Predictions of a model fitted to DFT for possibly hypothetical materials (not simulated directly)

V3K2O8 fresnoite, T/K = 300
functional: ML-r²SCAN+U
monoisotopic lattice thermal conductivity: 0.92 W/m·K

Ti3Sb on SiGe(110)
functional: ML-r²SCAN
specific interfacial energy: 0.05 J m-2

monoclinic NiHf2P (P21/m, monoclinic)
functional: ML-PBEsol
room-temperature resistivity: 37.5 micro-ohm cm

monoclinic SrAsF7 (P21/m, monoclinic)
functional: ML-r²SCAN0
ε(0): 6.6

trigonal IrLiCsF6 (P312, trigonal)
functional: ML-r²SCAN
CBM effective mass: 29 m₀

non-crystalline La2O3-Al2O3-SiO2 (molar ratio 46.3:19:34.7)
functional: ML-r²SCAN+rVV10
remark: a learned potential made the glass
mass per unit volume: 5.03 g/cm^3

tetragonal Ga2AsP(100) [zincblende (110)] on orthorhombic Ta3N5(110)
functional: ML-r²SCAN+rVV10
remark: this method failed a lab check
ideal work of separation (W_sep): 1.02 J m-2

tetragonal BiOI(001) on ZnSb2S6(11-20) (P-31m)
functional: ML-r²SCAN+rVV10
remark: this method failed a lab check
ideal work of separation (W_sep): 0.20 J m-2